Estimates for ideal, clean interfaces

With estimated r2SCAN+rVV10, we obtain for cubic ScB12 (111)/cubic Co2FeSi (111) a work of separation of 5.62 J/m². Calculations on cubic PrHg (111)/cubic NbRh3 (100) with estimated r2SCAN+rVV10 yield a work of separation of 3.33 J/m². With estimated r2SCAN+rVV10, we obtain for Fm-3m Ir(110) on Pbcn V2C(010) a work of separation of 5.79 J/m². Calculations on Pd(111) on Ti-ended Ti5Si3(10−11) (Mn5Si3 structure) with estimated r2SCAN+rVV10 (remark: this method has passed no lab check, and failed one on pairs that react) yield a work of separation of 4.63 J/m². With estimated r2SCAN+rVV10, we obtain for P63/mmc La(0001) on Pnma SrCO3(100) (remark: this method failed a lab check: work of separation) a work of separation of 0.95 J/m². With estimated r2SCAN+rVV10, we obtain for cubic Ti2C (111)/cubic TaN (100) a work of separation of 3.96 J/m². Calculations on tetragonal PdHg (101)/tetragonal RbN3 (100) with estimated r2SCAN+rVV10 (remark: this method failed a lab check: work of separation) yield a work of separation of 0.44 J/m². Calculations on cubic HoS (100)/cubic ScRh3 (111) with estimated r2SCAN+rVV10 yield a work of separation of 2.47 J/m². Calculations on rhombohedral Ti8C5 (01-12)/cubic Pt (100) with estimated r2SCAN+rVV10 yield a work of separation of 4.85 J/m². With estimated r2SCAN+rVV10, we obtain for tetragonal BPO4 (100)/orthorhombic YBO3 (100) a work of separation of 0.85 J/m². With estimated r2SCAN+rVV10, we obtain for Fm-3m Na2O(111) on F-43m BeS(110) a work of separation of 0.3 J/m². With estimated r2SCAN+rVV10, we obtain for cubic TbTe (100)/hexagonal CdS (10-10) (remark: this method failed a lab check: work of separation) a work of separation of 0.78 J/m². Calculations on Pm-3m LaMg(100) on P4/nmm LaOF(100) with estimated r2SCAN+rVV10 (remark: this method failed a lab check: work of separation) yield a work of separation of 1.33 J/m². With estimated r2SCAN+rVV10, we obtain for hexagonal ZrB2 (10-11)/rhombohedral KPrTe2 (0001) (remark: this method failed a lab check: work of separation) a work of separation of 0.45 J/m². With estimated r2SCAN+rVV10, we obtain for rhombohedral CuGaO2 (01-12)/cubic CsBr (100) a work of separation of 0.47 J/m². Calculations on orthorhombic FeAl3Si2 (001)/trigonal Co2AlSi2 (01-11) with estimated r2SCAN+rVV10 yield a work of separation of 2.82 J/m². With estimated r2SCAN+rVV10, we obtain for an Y (0001) coating on SrF2 (111) (remark: this method failed a lab check: a work of adhesion's change between two substrates) a work of separation of 0.68 J/m². With estimated r2SCAN+rVV10, we obtain for Pm-3m HoTl(100) on P4/nmm ZrSiS(001) a work of separation of 1.89 J/m². Calculations on a Hf (0001) coating on SnO2 (100) with estimated r2SCAN+rVV10 (remark: this method failed a lab check: a work of adhesion's change between two substrates) yield a work of separation of 5.6 J/m². With estimated r2SCAN+rVV10, we obtain for hexagonal NbN (10-12)/cubic Co3O4 (100) (remark: this method failed a lab check: work of separation) a work of separation of 4.77 J/m². Calculations on orthorhombic Zr2Se (010)/tetragonal Pa (110) with estimated r2SCAN+rVV10 yield a work of separation of 2.84 J/m². Calculations on I4/mcm Pt3Ge(112) on P21/c Bi2O3(10-1) with estimated r2SCAN+rVV10 (remark: this method failed a lab check: work of separation) yield a work of separation of 0.75 J/m². Calculations on hexagonal YSi2 (11-20)/cubic NiSi2 (111) with estimated r2SCAN+rVV10 yield a work of separation of 1.5 J/m². With estimated r2SCAN+rVV10, we obtain for orthorhombic PtSi (100)/hexagonal CuI (10-10) (remark: this method failed a lab check: work of separation) a work of separation of 0.89 J/m².